Crystal	Space group	System	Functional	Remark	Result
BaCd/HfO2, with 7 interfacial O atoms per nm²	-	-	ML-r2SCAN meta-GGA	a learned potential made the glass; this method failed a lab check	EWF 3.66 eV
Hf2Pd on top of InP(001)	-	-	ML-r2SCAN meta-GGA	-	specific interfacial energy -0.25 J/m²
Co3Ir/HfSiO4	-	-	ML-r2SCAN meta-GGA	a learned potential made the glass; this method failed a lab check	EWF 4.63 eV
ordered Na0.5Rb1.5MoO4	P-3m1	-	ML-r2SCAN meta-GGA	-	predicted band-gap energy 5.06 eV
HgBeS2	Pna2_1	(100) face, from the bulk band edges	ML-r2SCAN meta-GGA	-	ionization potential (IP) 6.17 eV
ordered ZnSn0.5Ge0.5P2	Pmn2_1	-	ML-r²SCAN+rVV10	-	shear modulus 48.4 GPa
Zr2Ta3Ge4	Pnma	(031) face	ML-r2SCAN meta-GGA	-	E_surf 1.91 J/m²
amorphous Ca75La25	-	-	ML-r2SCAN meta-GGA	a learned potential made the glass; the modulus is about 15% above a fully relaxed glass's	Young modulus 18.7 GPa
CdS0.4375Se0.3125Te0.25/AlGaSb (Al content 81.25%) heterojunction grown on GaSb(001)	-	-	ML-HSE06 with spin–orbit coupling	this method failed a lab check	conduction-band offset (Al0.8125Ga0.1875Sb minus CdS0.4375Se0.3125Te0.25) 1.14 eV
SrMgF4	Cmc2_1	substitutional Cu on the Mg site	ML-r²SCAN with HSE06 band edges	further charges may be stable	(0/-1) thermodynamic transition level above the valence band edge 5.98 eV
GaAsSb (Sb content 50%)/In0.1875Al0.8125As0.1875Sb0.8125 heterojunction grown on InP(001)	-	-	ML-HSE06 with spin–orbit coupling	this method failed a lab check	conduction-band offset (In0.1875Al0.8125As0.1875Sb0.8125 minus GaAs0.5Sb0.5) 0.37 eV
PbSn	F-43m	Sn and Pb on each other's sites, charge: 0	ML-r2SCAN meta-GGA	-	energy cost of swapping two nearby atoms -0.06 eV
C7H9N2O4P	P-1	-	ML-r²SCAN+rVV10	-	conduction-band effective mass 6.2 mₑ
SrAgMn2O5	P2/c	-	ML-r²SCAN+U	-	formation energy -1.98 eV atom⁻¹
CdSSe (Se content 31.25%)/InAlAs (In content 31.25%) heterojunction grown on GaAs(110)	-	-	ML-HSE06 with spin–orbit coupling	this method failed a lab check	conduction-band offset (In0.3125Al0.6875As minus CdS0.6875Se0.3125) 0.81 eV
Li2PtCl6	P-3	-	ML-r2SCAN meta-GGA	-	predicted band-gap energy 2.31 eV